| formula | symmetry | theory | combined IR intensity of all vibrational modes [km/mol] |
|---|---|---|---|
| Na₅AuP₂ | P6₃/mmc | ML-r2SCAN+rVV10 and r2SCAN | 1892 |